Estimates, from a fitted model

# ML-estimated high-frequency dielectric constant; ML-estimated band gap [eV]; ML-estimated hardness [gigapascals]
I2O7 | 3.9 3.1 3.0
MgSnP2 | 7.9 1.9 4.8
FeRh<sub>2</sub>Se<sub>4</sub> (Fd-3m) | 19 0.46 3.0
RbCo(WO<sub>4</sub>)<sub>2</sub> | 3.6 2.5 5.6
Mn0.05SPb0.95 | 16 0.62 0.69
NaGaS<sub>2</sub> | 4.2 3.6 1.7
MnI | 5.6 3.1 1.1
SnCl<sub>4</sub> (stannic chloride) (I4/mmm) | 2.9 4.6 0.56
Sr<sub>2</sub>CoB<sub>2</sub>O<sub>6</sub> | 3.1 3.7 6.8
ScTiTe5 | 16 0.15 1.6
ScH<sub>3</sub>I<sub>3</sub>N | 4.1 2.6 1.3
AlSe (aluminium monoselenide) | 6.3 2.3 1.8
CrS<sub>3</sub> (chromium(VI) sulfide) | 10 1.1 4.6
SbP (antimony monophosphide) | 24 0.8 2.4
Ta<sub>2</sub>Ga<sub>3</sub>Se<sub>2</sub>N<sub>5</sub> | 7.6 1.8 8
LiFe(CO<sub>3</sub>)<sub>2</sub> | 3.6 2.7 4.5
NbBr<sub>4</sub>F (P-1) | 4.4 2.1 1.3
Ba<sub>2</sub>Cu(ClO)<sub>2</sub> | 4.4 2.1 2.9
CaBaZr<sub>2</sub>N<sub>4</sub> | 6.9 2.0 10
Ba<sub>2</sub>Hf<sub>7</sub>S<sub>16</sub> | 6.7 1.8 3.7
LaMnAlO<sub>5</sub> | 4.9 2.3 10
Sc<sub>2</sub>Ge<sub>2</sub>O<sub>7</sub> (scandium digermanate) | 3.5 5.6 10
TlGe<sub>3</sub>I<sub>13</sub> | 5.4 2.0 0.77
IBr<sub>3</sub> (P-1) | 5.4 1.8 0.65